Rough figures, taken from calculations and perturbed at random

[approximate HSE06] HfZrO4 (space group Pc), La_Hf substitution next to a Si_Hf substitution, an ordered alloy (remark: the host may rearrange around La_Hf–Si_Hf(+1); the host may rearrange around La_Hf–Si_Hf(+2)): location of ε(+2/+1) above the valence band edge = 0.09 eV
[approximate HSE06] monoclinic HfO2, complex of a Si_Hf substitution and a copper atom at an interstitial site: transition level above valence band (0/-1) = 4.2 eV